Estimated by a model fitted to DFT

| Crystal | System | Theory | Remark | Energy of the 0/-1 transition above the valence band top [eV] |
|---|---|---|---|---|
| polar orthorhombic HfO2 | complex of a single Sc atom replacing Hf and a single Fe interstitial at nearest-neighbour separation | ML-HSE06 | shallow levels aren't counted | 3.89 |